Estimates, from a fitted model

Columns: ML-estimated high-frequency dielectric constant; ML-estimated band gap E_g [electron volts]; ML-estimated formation enthalpy [eV/atom]; ML-estimated α_L [10⁻⁶/K]; ML-estimated highest optical mode frequency [THz]
In<sub>2</sub>ZnBa<sub>2</sub>As<sub>2</sub>S<sub>9</sub>: 5.3 2.6 -1.0 13.9 12.4
ZnGa<sub>1.99</sub>Co<sub>0.01</sub>O<sub>4</sub>: 3.6 4.3 -2.2 7.5 21.2
V0.98Cr0.02O2: 7.9 0.63 -2.5 10.8 23.6
K2Sc6ZnSe6S5: 6.0 1.8 -1.9 13.3 11.1
VPt2O4Cl: 6.5 1.4 -1.2 11.2 26.0
ZnTeO<sub>4</sub>: 3.9 3.3 -1.4 7.3 24.1
Sn<sub>2</sub>AgCl<sub>5</sub>: 4.6 3.3 -1.0 25.8 7.46
GaInAlN<sub>3</sub>: 5.0 2.9 -0.79 4.6 22.5
Pt<sub>0.13</sub>Cu<sub>0.87</sub>Cr<sub>2</sub>S<sub>4</sub>: 11 0.74 -0.78 9.9 11.8
InAlAs<sub>2</sub>: 10 1.6 -0.44 5.3 10.7
Ga<sub>2</sub>In<sub>3</sub>Sb<sub>4</sub>As: 14 0.33 -0.19 6.2 7.01
Mn<sub>2</sub>SiTe<sub>4</sub> (Pbam): 11 1.0 -0.40 14.0 11.8
Tl4InC3O8: 4.1 3.1 -1.3 21.1 43.8
GaKTe<sub>2</sub>: 6.5 1.6 -0.8 27.5 6.82
Se<sub>0.85</sub>Ir<sub>0.15</sub>: 12 1.0 -0.21 17.2 8.18
Fe<sub>2</sub>BaB<sub>2</sub>O<sub>7</sub>: 3.8 2.2 -2.4 8.3 39.0
Sr0.76Cu0.24Cr2S4: 8 1.2 -1.2 11.4 12.0
Ba<sub>2</sub>ZnBr<sub>2</sub>O<sub>2</sub>: 3.7 3.8 -2.5 20.0 14.0
Fe<sub>3</sub>LaO<sub>5</sub>: 6.0 0.9 -2.2 10.9 19.4
Sr<sub>3.84</sub>Ba<sub>0.16</sub>As<sub>2.6</sub>: 8 1.3 -1.3 17.5 5.44
DyTeCl: 5.8 2.0 -2.0 13.8 6.74
Zn<sub>0.75</sub>Mn<sub>0.25</sub>F<sub>2</sub>: 2.2 6.8 -2.7 12.0 15.9
Fe<sub>12</sub>Ni<sub>2</sub>Sr<sub>2</sub>O<sub>22</sub>: 5.4 1.8 -1.9 9.7 21.3
Ga1.87In0.13O3: 3.6 4.7 -2.2 6.4 22.9